Task: estimate the ML-r²SCAN result for the a-HfSiO4–crystalline Nb3TiN4 interface, interfacial oxygen 4.5 nm⁻² (remark: a learned potential made the glass).
Answer: unrelaxed work of separation 2.7 J/m²

Q: What does ML-r2SCAN+rVV10 with HSE06 band edges give for the Td-WTe2–single-layer phosphorene interface (remark: this method failed a lab check)?
A: The electron barrier is 0.9 eV.

Q: What does ML-HSE06 give for AcBiOS2 (P4/nmm)?
A: The predicted band gap is 1.3 eV.

Q: What does ML-r²SCAN give for a SrMnGe2Si2(10-12) slab (P6_3/mmc)?
A: The surface energy is 0.8 J/m².